## NbIn in Cmcm, No. 63
ML-DFT (r2SCAN) results
product of bulk resistivity and mean free path (ρ0λ) along the optimal axis: 19.9 ×10⁻¹⁶ Ω m²

## Ru(0001)/YSi(010) (CrB structure) interface
ML-r²SCAN+rVV10 results
remark: this method failed a lab check
adhesion energy Wad (capped at twice the metal's surface energy): 3.02 J/m²

## Ta3Mn2Cu in P4/mmm
ML-DFT (r2SCAN) results
opaque-surface solar absorptance α_sol: 42.6 %

## glassy La-Mg-O (cation ratio La:Mg = 61:39)
ML-r²SCAN with HSE06's shift results
remark: a learned potential made the glass; this method failed a lab check
n (λ = 633 nm): 1.998

## HfZn₃Ni₃Pd₄ in Imma, No. 74
ML-DFT (r2SCAN) results
elastic constant C66: 76.5 GPa

## Y₃SiTe₂ in C2/c, No. 15
ML-DFT (r2SCAN) results
cohesive energy (E_coh): 5.05 eV per atom

## Mg2IrPd in P4/mmm
ML-DFT (r2SCAN) results
lowest plasmon energy: 15.8 eV

## Ca3Ti12BeO4 in Fmm2
ML-DFT (r2SCAN) results
mass density: 3.95 g cm⁻³

## La₅MgAg₂Sn₂ in I4/m, No. 87
ML-DFT (r2SCAN) results
imaginary part of the interband dielectric function at 0.75 eV: 39.3

## LiMgAlSe₃ in Cc, No. 9
ML-r²SCAN+rVV10 results
valence band DOS mass: 2.71 m0

## Mg₄SrGa₅Sn in P-6m2, No. 187
ML-DFT (r2SCAN) results
elastic constant C12: 38 GPa

## SrLaPd2In4 in Amm2
ML-DFT (r2SCAN) results
imaginary part of the interband dielectric function at 1.25 eV: 24.4